Estimates from a network trained on simulations for possibly hypothetical materials (not simulated directly).

AlₓGa₁₋ₓSb (x = 0.875)/HgₓZn₁₋ₓS (x = 0.5) heterostructure (substrate: Zn₀.₈₇₅Mg₀.₁₂₅Se(110)) by ML-HSE06 with spin–orbit coupling -> estimated energy gap of Hg₀.₅Zn₀.₅S 1.57 eV
In0.5Al0.1875Ga0.3125As0.375P0.625/In0.5Ga0.5As on ZnSe(001) by ML-HSE06 with spin–orbit coupling -> estimated energy gap of In₀.₅Ga₀.₅As 0.75 eV